| formula | space group | case | functional | remark | result |
|---|---|---|---|---|---|
| Hf$_3$Ti$_2$Zn$_4$Si$_2$N$_{12}$ | No. 1 | Er atom occupying a Ti lattice site (Er$_{\mathrm{Ti}}$) | ML-HSE06 | further charges may be stable; 4f levels left out | (0/-) charge transition level above the VBM 0.30 eV |
| amorphous Mg$_{60}$Sb$_{21}$Te$_4$S$_{15}$ (at.%) | - | - | ML-r2SCAN with HSE06's shift | a learned potential made the glass; this method failed a lab check | predicted E$_g$ (Tauc) 1.73 eV |
| HgZn$_2$In$_2$I$_6$ | No. 2 | - | ML-PBEsol | - | shear modulus μ 4.75 GPa |
| β-Al$_{1.25}$In$_{0.5}$Ga$_{0.25}$O$_3$–β-(Al$_x$Ga$_{1-x}$)$_2$O$_3$ (x = 0.625) heterointerface, coherently strained to (001)-oriented β-Al$_{0.5}$Ga$_{1.5}$O$_3$ | - | - | an ML model of a dielectric-dependent hybrid + SOC | this method failed a lab check | VBM of the first layer relative to the second layer 0.20 eV |
| AgSiN4H4 | P-1 | - | ML-r2SCAN and r2SCAN+rVV10 | - | static dielectric constant κ 6.39 |
| AlAs$_{1-x}$Sb$_x$ (x = 0.125)–GaAs heterointerface, coherently strained to (001)-oriented AlAs$_{0.4375}$Sb$_{0.5625}$ | - | - | ML-HSE06 + SOC | this method failed a lab check | CBM of the second layer relative to the first layer -0.44 eV |
| amorphous HfO$_2$-GeO$_2$ (molar ratio 86:14) | - | - | ML-r2SCAN with HSE06's shift | a learned potential made the glass; this method failed a lab check | predicted E$_g$ (Tauc) 5.35 eV |
| FeAl$_2$ | No. 139 | (301) slab | ML-r²SCAN | - | γ$_{surf}$ 1.99 J/m^2 |
| Ce2Ru3Cu | R-3m | - | ML-r²SCAN | - | heat of formation -0.26 eV atom⁻¹ |
| In$_x$Ga$_{1-x}$As (x = 0.125)–In$_{0.6875}$Ga$_{0.3125}$As$_{0.5}$P$_{0.5}$ heterointerface, coherently strained to (110)-oriented Ge | - | - | ML-HSE06 + SOC | this method failed a lab check | VBM of the first layer relative to the second layer 0.07 eV |
| Pd$_5$SiHg$_3$ | No. 141 | - | ML-r²SCAN | - | predicted band-gap energy 0.00 eV |
| Cd$_{0.0625}$Mg$_{0.9375}$Se$_{0.75}$Te$_{0.25}$–In$_{0.6875}$Al$_{0.3125}$As$_{0.875}$Sb$_{0.125}$ heterointerface, coherently strained to (110)-oriented AlP$_{0.25}$Sb$_{0.75}$ | - | - | ML-HSE06 + SOC | this method failed a lab check | CBM of the second layer relative to the first layer -0.78 eV |
| scheelite-structured HfGeO$_4$ (001) with a CuZn (110) overlayer | - | - | ML-r2SCAN+rVV10 with HSE06 band edges | - | n-type barrier height 1.71 eV |
| nickel dioxide | No. 164 | In atom occupying a Ni lattice site (In$_{\mathrm{Ni}}$) | an ML model of the study of a defect (r2SCAN+rVV10, against HSE06's band edges) | further charges may be stable | formation energy of the defect with the Fermi level at mid-gap, under growth conditions that favour it 2.86 eV |
| NaTa$_x$Nb$_{1-x}$O$_3$ (x = 0.5)–BaTiO$_3$ heterointerface, coherently strained to (001)-oriented Sr$_{0.5}$Ca$_{0.5}$ZrO$_3$ | - | - | an ML model of a dielectric-dependent hybrid + SOC | this method failed a lab check | CBM of the second layer relative to the first layer -0.11 eV |
| Ca$_3$Ge$_2$Te$_2$S$_4$ | No. 198 | - | ML-r²SCAN | without LO-TO splitting | maximum zone-center phonon frequency (no LO-TO splitting) 361 1/cm |